Properties predicted by machine learning for known or invented materials (not first-principles results)

crystal, symmetry, case, method, remark, result
CuPd(110) on InTaO4(010) (wolframite structure), -, -, ML-r2SCAN+rVV10, this method failed a lab check, work of separation 1.40 J/m²
Ba₃Mg₂Cu₂P₄, "P3̄m1, trigonal", -, ML-r2SCAN, -, electronic permittivity 9.5
KBiWMoO8, I-4, "(122) surface, from the bulk band edges", ML-r2SCAN, -, ionization energy 7.45 eV
TiAgZn, "R3̄m, rhombohedral", -, ML-r2SCAN, -, shear modulus 40.1 GPa